Machine-learning estimates, not calculations

At the ML-r2SCAN+rVV10 level, InSe(0001) [P-6m2] deposited on tetragonal PbTiO3(100) shows an ideal work of separation (W_sep) of 0.33 J m⁻².

At the ML-r2SCAN+rVV10 level, rhombohedral Pt2Te3(0001) deposited on orthorhombic LaYO3(110) (remark: this method failed a lab check: work of separation) shows an ideal work of separation (W_sep) of 0.37 J m⁻².

At the ML-r2SCAN+rVV10 level, cubic Pb(111) deposited on tetragonal CuBSe2(110) (remark: this method failed a lab check: work of separation) shows an ideal work of separation (W_sep) of 0.42 J m⁻².

At the ML-r2SCAN+rVV10 level, Pa-3 PdSb2(111) on Cmce Ga(100) shows an ideal work of separation (W_sep) of 2.12 J m⁻².

According to ML-r2SCAN+rVV10, orthorhombic Pt3Ge2(100) deposited on hexagonal Pt2Si3(0001) has an ideal work of separation (W_sep) of 3.08 J m⁻².

According to ML-r2SCAN+rVV10, orthorhombic Cu3Al(100) deposited on cubic K2Te(111) (remark: this method failed a lab check: work of separation) has an ideal work of separation (W_sep) of 0.43 J m⁻².

At the ML-r2SCAN+rVV10 level, Fm-3m Rh(111) on P63/mcm Zr5Al3C(0001) shows an ideal work of separation (W_sep) of 5.08 J m⁻².

At the ML-r2SCAN+rVV10 level, hexagonal Pt2B(0001) deposited on cubic BaMoO3(100) shows an ideal work of separation (W_sep) of 1.9 J m⁻².

At the ML-r2SCAN+rVV10 level, Im-3m Fe(100) on Pnnm Pd2B(101) shows an ideal work of separation (W_sep) of 4.04 J m⁻².

At the ML-r2SCAN+rVV10 level, hexagonal HfB2(10-11) deposited on rhombohedral KErTe2(10-14) (remark: this method failed a lab check: work of separation) shows an ideal work of separation (W_sep) of 1.17 J m⁻².

According to ML-r2SCAN+rVV10, tetragonal Ti5Si4(001) deposited on trigonal BiPO4(10-10) (remark: this method failed a lab check: work of separation) has an ideal work of separation (W_sep) of 2.6 J m⁻².

At the ML-r2SCAN+rVV10 level, Fd-3m LuRh2(100) on Fd-3m Lu2Ti2O7(100) (remark: this method failed a lab check: work of separation) shows an ideal work of separation (W_sep) of 2.69 J m⁻².

At the ML-r2SCAN+rVV10 level, hexagonal Mg(0001) deposited on rhombohedral KErS2(0001) (remark: this method failed a lab check: work of separation) shows an ideal work of separation (W_sep) of 0.2 J m⁻².

According to ML-r2SCAN+rVV10, hexagonal NbSe2(0001) deposited on tetragonal CoSn2(101) has an ideal work of separation (W_sep) of 0.75 J m⁻².

At the ML-r2SCAN+rVV10 level, hexagonal Tm(10-10) deposited on hexagonal Ti3Al(10-10) shows an ideal work of separation (W_sep) of 3 J m⁻².

According to ML-r2SCAN+rVV10, I4/mmm MoSi2(110) on P63/mmc MoSe2(0001) (remark: this method failed a lab check: work of separation) has an ideal work of separation (W_sep) of 0.71 J m⁻².